| Formula | Theory | Remark | Metal gate effective work function [eV] |
|---|---|---|---|
| Pb₃Ni–a-Al₂O₃ interface, with 4.5 O/nm² at the interface | ML-r2SCAN | a learned potential made the glass; this method failed a lab check | 4.81 |